Surrogate-model predictions

estimated r2SCAN predicts that C_O + V_O complex with charge +2 in bixbyite In2O3 has a migration barrier of 1.99 eV.

estimated HSE06 predicts that a C atom occupying a La site paired with an extra, interstitial Cr atom in hexagonal La2O3 (P-3m1) has a binding energy (attraction positive) for C_La(+1) + Cr_i(+2) → C_La–Cr_i(+3) of 1.46 eV.

ML-predicted HSE06 gives C at a N site next to Ca in place of one B atom in h-BN (remark: shallow levels aren't counted) a transition level below conduction band (+2/+1) of 4.99 eV.

surrogate HSE06 predicts that the nearest-neighbour configuration of one Pt atom in place of a host C atom and one Cl atom in place of a host C atom in 3C-SiC has a binding energy for E_F pinned at the conduction band's bottom of 1.63 eV.

ML-HSE06 predicts that As on N's site next to Sc on Al's site in w-AlN has a complex binding energy with E_F at the valence band's top of 0.66 eV.

estimated HSE06 predicts that a complex of a vacancy on the Al sublattice and a single Cd atom replacing Al at nearest-neighbour separation in zinc-blende AlAs has a fixed-charge binding energy (q = -2) of 0.02 eV.

surrogate HSE06 predicts that Ge on Al's site next to Li on Al's site in α-Al2O3 has a complex binding energy, Ge_Al(+1) + Li_Al(+1) → Ge_Al–Li_Al(+2) of 0.03 eV.

ML-HSE06 predicts that a Mg_Si substitution beside Li at a Si site in β-Si3N4 has a pair binding energy (Li_Si(-2) + Mg_Si(-2) → Li_Si–Mg_Si(-4)) of -1.48 eV.

estimated HSE06 gives a complex of silver in place of one gallium atom and zirconium at an indium site in InGaZnO4 (P2/m) (an ordered alloy) (remark: shallow levels aren't counted) a +2/+1 ionization level above the VBM of 0.18 eV.

ML-estimated HSE06 gives the nearest-neighbour configuration of the Au-on-Si substitution and a single Cl interstitial in silicon a pair binding energy for a Fermi level at the valence band's top of 0.67 eV.

surrogate HSE06 predicts that the Ag_Zn-P_Zn complex in wurtzite ZnO (P63mc) (remark: shallow levels aren't counted) has a E(+3/+2) − E_VBM of 0 eV.

surrogate HSE06 gives the nearest-neighbour configuration of Si on the O sublattice and an extra Cu atom between lattice sites in rutile SnO2 (remark: shallow levels aren't counted) a thermodynamic +1/0 level above the valence band of 2.16 eV.